Surrogate-model predictions

We ran ML-predicted HSE06 on B on Sn's site next to F on O's site in alpha-SnO (space group P4/nmm) and found that its pairing energy (> 0 is attractive) for (B_{Sn}-F_{O})²⁺ formed from B_{Sn}¹⁺ + F_{O}¹⁺ is 0.24 eV.
We ran surrogate HSE06 on a beryllium–carbon defect pair (Be_{Zr}–C_{O}) in ordered Hf₀.₅Zr₀.₅O₂ (space group Pc, #7) (an ordered alloy) and found that its pairing energy (> 0 is attractive) for (Be_{Zr}-C_{O})⁴⁺ formed from Be_{Zr}²⁻ + C_{O}⁶⁺ is 4.8 eV.